compound; space group; theory; remark; result
Ba3Cu2Sn4O9; P1; ML-HSE06; -; predicted E_gap 1.65 eV
Rh3Ni21Ag2Pt10(1 0 0) surface; C2/m; ML-r²SCAN; -; E_vac − EF 4.74 eV
VWO4; Cmmm; ML-PBEsol+U; -; total (electronic + ionic) dielectric constant 29.7
ML PtSe2 on an In(101) electrode; -; ML-r²SCAN+rVV10 with HSE06 band edges; this method failed a lab check; electron injection barrier 0.62 eV
ordered Pd2In0.5Al0.5(1 2 0) surface; Pmc21; ML-r²SCAN; -; E_vac − EF 4.64 eV
non-crystalline WO3–La2O3 (72.6 mol% WO3, 27.4 mol% La2O3); -; ML-r²SCAN with HSE06's shift; "a learned potential made the glass; this method failed a lab check"; predicted Tauc gap 4.43 eV
AgAuF4(100) (I4/mcm)/Te(10-10) (P3121) interface; -; ML-r²SCAN+rVV10; this method failed a lab check; work of separation W_sep 0.48 J m⁻²
amorphous Mo69Nb31 oxide; -; ML-r²SCAN; a learned potential made the glass; total dielectric constant (electronic + ionic) 16.1